Ge2 Mg1 O5 (Pnma, no. 62); ML-r²SCAN (remark: without LO-TO splitting); highest-frequency Γ mode without LO–TO splitting: 971 1/cm
Sr4NiO5 (I4/m); ML-r2SCAN+U (remark: without LO-TO splitting); highest-frequency Γ mode without LO–TO splitting: 463 1/cm
Ca3NiSi2O8 (Pmc21); ML-r2SCAN+U (remark: without LO-TO splitting); highest-frequency Γ mode without LO–TO splitting: 1029 1/cm
As4 Hf1 S2 Se1 Te3 W2 (Pm, no. 6); ML-r²SCAN (remark: without LO-TO splitting); highest-frequency Γ mode without LO–TO splitting: 382 1/cm
ZnOs(BO3)2 (R-3); ML-r²SCAN (remark: without LO-TO splitting); highest-frequency Γ mode without LO–TO splitting: 1236 1/cm
K3 Sb1 Se3 (P2$_1$3, no. 198); ML-r2SCAN+rVV10 (remark: without LO-TO splitting); highest-frequency Γ mode without LO–TO splitting: 221 1/cm
F7 Hf1 La1 (P2$_1$, no. 4); ML-r²SCAN (remark: without LO-TO splitting); highest-frequency Γ mode without LO–TO splitting: 624 1/cm
Cs2 O27 Sr9 Zr6 (P$\bar{3}$, no. 147); ML-r²SCAN (remark: without LO-TO splitting); highest-frequency Γ mode without LO–TO splitting: 1009 1/cm
Ca1 Cr1 F7 Ra1 (P2$_1$/c, no. 14); ML-r2SCAN+U (remark: without LO-TO splitting); highest-frequency Γ mode without LO–TO splitting: 595 1/cm
Au3 Cu3 Ga6 Se2 Te12 (P1, no. 1); ML-r2SCAN+rVV10 (remark: without LO-TO splitting); highest-frequency Γ mode without LO–TO splitting: 233 1/cm
La6Ir3In (P63mc); ML-r²SCAN (remark: without LO-TO splitting); highest-frequency Γ mode without LO–TO splitting: 146 1/cm
Ni3 Se8 Te4 Zn9 (Pbca, no. 61); ML-r2SCAN0 (remark: without LO-TO splitting); highest-frequency Γ mode without LO–TO splitting: 269 1/cm
InGa3N4 (P21/c); ML-HSE (remark: without LO-TO splitting); highest-frequency Γ mode without LO–TO splitting: 722 1/cm
Zn8TeSe3S4 (P1); ML-r2SCAN+rVV10 (remark: without LO-TO splitting); highest-frequency Γ mode without LO–TO splitting: 311 1/cm
Hf2 Mn1 O8 Rb4 (C2/m, no. 12); ML-r2SCANh (remark: without LO-TO splitting); highest-frequency Γ mode without LO–TO splitting: 709 1/cm
Ca2 O1 Se1 (R$\bar{3}$m, no. 166); ML-r²SCAN (remark: without LO-TO splitting); highest-frequency Γ mode without LO–TO splitting: 395 1/cm